Predictions of a model fitted to DFT for possibly hypothetical materials (not calculations):

YFe2SiP [Cmcm, No. 63] by ML-r²SCAN => resistivity times mean free path along best axis 40 ×10⁻¹⁶ Ω m²
N2NiGa3 [P-421m] by ML-r²SCAN => resistivity times mean free path along best axis 16 ×10⁻¹⁶ Ω m²
Y4GeN3 [P63/mmc, No. 194] by ML-r²SCAN => resistivity times mean free path along best axis 26 ×10⁻¹⁶ Ω m²
YCu2Zn4 [I4/mmm] by ML-r²SCAN => resistivity times mean free path along best axis 13 ×10⁻¹⁶ Ω m²
VTa6C3S6 [C2/m] by ML-r²SCAN => resistivity times mean free path along best axis 18 ×10⁻¹⁶ Ω m²
La3RuMg2 [P4/mmm, No. 123] by ML-r²SCAN => resistivity times mean free path along best axis 17 ×10⁻¹⁶ Ω m²
Si3NiZn4 [P4/mmm, No. 123] by ML-r²SCAN => resistivity times mean free path along best axis 11 ×10⁻¹⁶ Ω m²
Sc4HfGe [P4/mmm, No. 123] by ML-r²SCAN => resistivity times mean free path along best axis 18 ×10⁻¹⁶ Ω m²
TaIAu4 [P4/mmm] by ML-r²SCAN => resistivity times mean free path along best axis 12 ×10⁻¹⁶ Ω m²
Sr2CIn6 [P-3m1, No. 164] by ML-r²SCAN => resistivity times mean free path along best axis 18 ×10⁻¹⁶ Ω m²
Zr3Pd4In2 [P-3m1, No. 164] by ML-r²SCAN => resistivity times mean free path along best axis 27 ×10⁻¹⁶ Ω m²
Zn4Ge7B2Pd4 [Cmmm] by ML-r²SCAN => resistivity times mean free path along best axis 17 ×10⁻¹⁶ Ω m²
V6Fe5Mo4Ru9Pt6 [Amm2, No. 38] by ML-r²SCAN => resistivity times mean free path along best axis 13 ×10⁻¹⁶ Ω m²
Sr3Sn13 [Amm2, No. 38] by ML-r²SCAN => resistivity times mean free path along best axis 17 ×10⁻¹⁶ Ω m²
BaPd2As2 [P4/nmm, No. 129] by ML-r²SCAN => resistivity times mean free path along best axis 12 ×10⁻¹⁶ Ω m²
Ti4Cr8Ga3Te3S6 [I4/mmm, No. 139] by ML-r²SCAN => resistivity times mean free path along best axis 22 ×10⁻¹⁶ Ω m²
TiCaAsSe [R3m, No. 160] by ML-r²SCAN+rVV10 => resistivity times mean free path along best axis 28 ×10⁻¹⁶ Ω m²
Cu2MoAg [P4/mmm, No. 123] by ML-r²SCAN => resistivity times mean free path along best axis 8 ×10⁻¹⁶ Ω m²
Mn15Al26V4W3 [Pmm2, No. 25] by ML-r²SCAN => resistivity times mean free path along best axis 21 ×10⁻¹⁶ Ω m²
Hf3Zr2Si4 [P41212, No. 92] by ML-r²SCAN => resistivity times mean free path along best axis 23 ×10⁻¹⁶ Ω m²
NbWMn4 [P-3m1, No. 164] by ML-r²SCAN => resistivity times mean free path along best axis 24 ×10⁻¹⁶ Ω m²
IrNi6Sn [P-6m2, No. 187] by ML-r²SCAN => resistivity times mean free path along best axis 9 ×10⁻¹⁶ Ω m²
Cs2In4CuSn3Bi5 [P3m1, No. 156] by ML-r²SCAN => resistivity times mean free path along best axis 46 ×10⁻¹⁶ Ω m²
Mg6Sc3Al6Zn20In3 [P4/mmm, No. 123] by ML-r²SCAN => resistivity times mean free path along best axis 13 ×10⁻¹⁶ Ω m²
V2Zn3In3 [I4/mmm] by ML-r²SCAN => resistivity times mean free path along best axis 24 ×10⁻¹⁶ Ω m²
MgCrIr2 [P4/mmm, No. 123] by ML-r²SCAN => resistivity times mean free path along best axis 14 ×10⁻¹⁶ Ω m²
NiSn8Ge7C8 [P-3, No. 147] by ML-r²SCAN => resistivity times mean free path along best axis 37 ×10⁻¹⁶ Ω m²
Ti2Pd3Fe [R-3m, No. 166] by ML-r²SCAN => resistivity times mean free path along best axis 12 ×10⁻¹⁶ Ω m²
Ca2Rh2Zn3Al [Cm, No. 8] by ML-r²SCAN => resistivity times mean free path along best axis 12 ×10⁻¹⁶ Ω m²
Ce5SnGe2 [I4/mcm, No. 140] by ML-r²SCAN => resistivity times mean free path along best axis 38 ×10⁻¹⁶ Ω m²
Sb2Ir3PtSn4 [P-4m2, No. 115] by ML-r²SCAN => resistivity times mean free path along best axis 15 ×10⁻¹⁶ Ω m²
Ti2TaGaN2 [P63/mmc, No. 194] by ML-r²SCAN => resistivity times mean free path along best axis 20 ×10⁻¹⁶ Ω m²